A fitted model's guesses for real and hypothetical materials (not calculations):

Calculations on cubic HgF2(110) deposited on monoclinic SrSiO3(11-1) with ML-r²SCAN+rVV10 with HSE06 band edges yield a hole barrier from HgF2 into SrSiO3 of -0.53 eV.

With ML-r²SCAN+rVV10, we obtain for Os(0001) on top of HfSi(210) (remark: this method failed a lab check) a W_sep of 4.38 J/m².

With ML-r²SCAN+rVV10, we obtain for a rhombohedral Al2As5Ca3Cs3(10-11) slab (#148) (from the bulk band edges) a valence band maximum below the vacuum level of 3.09 eV.

With ML-r2SCAN meta-GGA, we obtain for a Zn3Zr electrode on amorphous HfSiO4 (remark: a learned potential made the glass; this method failed a lab check) a gate electrode EWF of 3.97 eV.

With ML-r²SCAN+rVV10 with HSE06 band edges, we obtain for antimonene monolayer contacted by Os(0001) (remark: this method failed a lab check) an electron Schottky barrier of 0.92 eV.

Calculations on monoclinic Mo2O11PdSr2Zr (#15) with ML-r2SCAN meta-GGA yield a static dielectric constant of 13.7.

Calculations on Ta and Ti on each other's sites in Ti5Ta (P-62m) (charge: 0) with ML-r2SCAN meta-GGA yield a formation energy of a close antisite pair of -0.06 eV.

With ML-r2SCAN meta-GGA, we obtain for a cubic Fe3Ta(331) slab (#225) an E_surf of 2.77 J/m².

With ML-r2SCAN meta-GGA, we obtain for orthorhombic As2MgO10Sn2 (#43) a CBM effective mass of 0.34 m₀.

With ML-r²SCAN+rVV10, we obtain for monoclinic GeIr2O6Se (#12) a m_h* of 1.40 m₀.

Calculations on the interface of InGaSb (18.75% In) with AlGaAs (18.75% Al), coherently strained to (001)-oriented In0.25Al0.75Sb with ML-HSE06 + spin-orbit coupling (remark: this method failed a lab check) yield a hole barrier from In0.1875Ga0.8125Sb into Al0.1875Ga0.8125As of 0.22 eV.

With ML-r²SCAN+rVV10, we obtain for R-3 CrI3(0001) on P3121 Se(10-10) (remark: this method failed a lab check) a W_sep of 0.21 J/m².

Calculations on amorphous Mg53B47 oxide with ML-r²SCAN with HSE06's shift (remark: a learned potential made the glass; this method failed a lab check) yield a predicted optical band gap E_g from the Tauc plot of 6.13 eV.

With an ML model of a learned potential, we obtain for amorphous Sr60Si40 oxynitride with 34% N a specific mass of 3.95 g cm⁻³.

With ML-HSE06 + spin-orbit coupling, we obtain for the interface of InGaAs (25% In) with InGaP (75% In), coherently strained to (001)-oriented InP (remark: this method failed a lab check) a hole barrier from In0.25Ga0.75As into In0.75Ga0.25P of 0.43 eV.

Calculations on Ge0.4As0.03Te0.57 glass with ML-r²SCAN with HSE06's shift (remark: a learned potential made the glass; this method failed a lab check) yield a predicted optical band gap E_g from the Tauc plot of 0.39 eV.